Approximate values from a learned model for materials that may not exist:

Calculations on an amorphous SiO2/HfO2 gate stack with 75% Nb–25% Sc oxide dipole layer with ML-r²SCAN (remark: a learned potential made the glass; this method failed a lab check; the HfO2 is largely crystalline) yield a ΔVth of -0.144 V. Calculations on Hf(0001) bonded to Li2SiO3(100) with ML-r2SCAN+rVV10 (remark: this method failed a lab check) yield a separation work of 0.91 J/m2. Calculations on amorphous Ge70Al21Sc9 oxide with ML-r2SCAN with HSE06's shift (remark: a learned potential made the glass; this method failed a lab check) yield an estimated band gap energy by the Tauc method of 4.67 eV. With ML-r2SCAN+rVV10 with HSE06 band edges, we obtain for La(001) bonded to LiTaO3(10−10) an n-type Schottky barrier height of 0.53 eV. With ML-r2SCAN+rVV10 with HSE06 band edges, we obtain for WS2(0001) [P63/mmc] contacted by YSb(100) [Fm-3m] (remark: this method failed a lab check) an n-type Schottky barrier height of 0.34 eV. Calculations on ScPdAl (space group R3c) with ML-r²SCAN yield an estimated electronic band gap of 0.00 eV. With ML-r²SCAN, we obtain for Mg29Y7Si19 (space group P3m1) a plasma frequency ωp of 1.82 eV. Calculations on NiW3 (space group P-62c) with ML-r²SCAN (remark: without LO-TO splitting) yield an ω_max(Γ) of 267 cm^-1. With ML-r²SCAN, we obtain for Co12Zn5Hf3La2Ca (space group P4/nmm) a formation enthalpy of -0.14 eV per atom. Calculations on the AlSb–ZnO heterointerface, pseudomorphic on In0.1875Ga0.8125N(10−10) with ML-HSE06 + SOC (remark: this method failed a lab check) yield a barrier height for electrons going from AlSb to ZnO of -0.46 eV. Calculations on GaGdO3 (space group C2/c) (at 300 K) with ML-r2SCAN+U yield an isotopically pure lattice thermal conductivity of 4.5 W/(m K). Calculations on amorphous La82Al18 oxynitride with 20% N with ML-r2SCAN+rVV10 (remark: a learned potential made the glass) yield a Young's modulus of elasticity of 79 GPa. Calculations on ErInSc2 (space group Fm-3m) with ML-r²SCAN yield an electrical resistivity at 300 K of 54 μΩ cm. Calculations on V_Ag migration in wurtzite-kesterite SnZnAg2S4 (ion charge: 1, path: the easiest) with ML-HSE06 on a learned potential's paths yield an activation barrier for hopping of 0.66 eV. Calculations on antimony substituting for tellurium in chalcopyrite AlAgTe2 (in the growth that favours it most) with ML-r2SCAN+rVV10 with HSE06 band edges (remark: further charges may be stable) yield a formation energy ΔEf with the Fermi level at the center of the bandgap of 0.61 eV. With ML-r²SCAN, we obtain for the Mo3N4 (10-10) surface (space group P63/m) a workfunction of 4.54 eV.